{"compound": "Ru(0001) on TiO2(001) (anatase structure)", "method": "ML-r2SCAN+rVV10", "remark": "this method failed a lab check", "work of separation [J/m²]": 1.66}
{"compound": "Mn15Br6N5Cl9", "space_group": "P1", "method": "ML-r2SCAN+U", "shear modulus [GPa]": 15.4}